Machine-learning estimates, not calculations

{"compound": "silicon carbide", "space_group": "P63mc", "system": "Si-vacancy-assisted migration of Si-site Co, 4H, q=0", "method": "ML-r2SCAN meta-GGA", "migration barrier [eV]": 4.02}